Estimates from a network trained on simulations for real and hypothetical materials (not calculations).

With ML-DFT-r2SCAN, we obtain for amorphous Sr₀.₅₈Si₀.₂₈Sc₀.₁₄O₀.₇₉N₀.₃₇ (remark: a learned potential made the glass) a ΔE_form of -2.46 eV per atom.
Calculations on ScAl3 on diamond(110) with ML-r2SCAN with HSE06 band edges (remark: this method failed a lab check) yield an electron Schottky barrier of 4.29 eV.
Calculations on SrNi₃Hf₄O₁₂ (space group #204) with ML-DFT-HSE06 yield an estimated band gap of 4.46 eV.
With ML-DFT-r2SCAN, we obtain for La3Ag2Ga9 (space group Immm) a shear elastic modulus of 44.3 GPa.
With ML-DFT-r2SCAN, we obtain for V₃SiTe₄I₃(010) (space group #33) a VBM depth below vacuum of 5.20 eV.
Calculations on amorphous Sr53Se40Al7 oxynitride with 30% N with ML-DFT-r2SCAN (remark: a learned potential made the glass) yield an estimated bandgap energy with band tails included of 2.55 eV.
Calculations on Gd3Mg3GaPt4 (space group R3) with ML-DFT-r2SCAN yield an average linear thermal expansion coefficient at room temperature of 11.6 ppm/°C.
Calculations on the As self-interstitial (Asᵢ) in BAs (space group #216) with ML-DD-RSH-CAM (remark: further charges may be stable) yield a charge-state transition level (+/0) referenced to the VBM of 0.46 eV.
Calculations on NaBiZrS₄ (space group #74) with ML-DFT-r2SCAN yield a low-frequency dielectric constant of 33.6.
Calculations on perovskite NdTiO₃ with ML-r2SCAN+U and HSE06 yield a high-frequency dielectric constant ε∞ of 4.91.
Calculations on Ba₂Ge(101) (space group #62) (from the bulk band edges) with ML-DFT-r2SCAN yield a VBM depth below vacuum of 2.27 eV.
Calculations on amorphous Se₆₁Ta₃₇Si₂ with ML-r2SCAN+rVV10 (remark: a learned potential made the glass) yield an E of 50.9 GPa.
With ML-r2SCAN with HSE06's shift, we obtain for amorphous Al₂O₃-HfO₂-ZrO₂-SiO₂ (molar ratio 18.3:35.5:23.7:22.5) (remark: a learned potential made the glass; this method failed a lab check) an estimated E_Tauc of 5.57 eV.
With ML-DFT-r2SCAN, we obtain for Sm₃Sc₉Tc₄O₄ (space group #44) a formation enthalpy of -1.48 eV per atom.
Calculations on monolayer PbI₂ on a Ta(111) electrode with ML-r2SCAN+rVV10 with HSE06 band edges (remark: this method failed a lab check) yield an electron Schottky barrier of -0.10 eV.
Calculations on the (10-1) surface of NaAuBr4 (space group C2/c) (from the bulk band edges) with ML-DFT-HSE06 yield a VBM depth below vacuum of 7.54 eV.
Calculations on Ga₇Au₅(20-1) (space group #12) with ML-DFT-r2SCAN yield a surface formation energy of 0.67 J m-2.
With ML-r2SCAN+rVV10, we obtain for Hg₂GeS₄(010) (space group #7) a VBM depth below vacuum of 6.26 eV.
With ML-DFT-r2SCAN, we obtain for Be solute in Al at 850 K a free energy of grain boundary segregation of -0.37 eV.
Calculations on Pt₃Fe₂Ge₃O₁₂ (space group #230) with ML-DFT-HSE06 yield a high-frequency dielectric constant ε∞ of 5.20.
Calculations on Pb(111) on Y2SiO5(−111) (X2 oxyorthosilicate structure) with ML-r2SCAN+rVV10 with HSE06 band edges yield an electron Schottky barrier of 2.93 eV.
Calculations on Ca₃LaMg₈BeAg₁₁ (space group #82) with ML-DFT-r2SCAN yield a formation enthalpy of -0.18 eV per atom.
Calculations on HfZr₇W₉O₃₅ (space group #121) with ML-r2SCAN+U yield a shear elastic modulus of 115 GPa.
With ML-r2SCAN+rVV10 with HSE06 band edges, we obtain for a film of CsS(010) on MgAl₂Se₄(0001) a barrier height for holes going from the film to the substrate of 0.94 eV.